{"compound": "GaAs1−xSbx (x = 0.1875)/Si1−xGex (x = 0.375) heterojunction, (001) orientation, at the in-plane lattice constant of Si0.75Ge0.25", "method": "ML-HSE06 with spin–orbit coupling", "remark": "this method failed a lab check", "ΔEc (Si0.625Ge0.375 relative to GaAs0.8125Sb0.1875) [eV]": -0.2}
{"compound": "a-Hf0.5P0.44Zr0.06O2.22", "method": "ML-r²SCAN+rVV10", "remark": "a learned potential made the glass", "formation energy relative to the pure elements [eV atom⁻¹]": -3.2}
{"compound": "Mg3Zr2Sc2Co10", "space_group": "Fmm2", "method": "ML-DFT (r2SCAN)", "plasma frequency ωp [eV]": 2.5}
{"compound": "a-In0.58Sn0.23Se0.19", "method": "ML-r²SCAN with HSE06's shift", "remark": "a learned potential made the glass; this method failed a lab check", "estimated Tauc bandgap Eg [eV]": 0.3}